These calculated values have been blurred a little, so none is exact

[approximate HSE06] HfO2 [Pca21], Si_Hf substitutional defect paired with an empty O lattice site at nearest-neighbour distance: -2/-3 thermodynamic level (from VBM) = 5 eV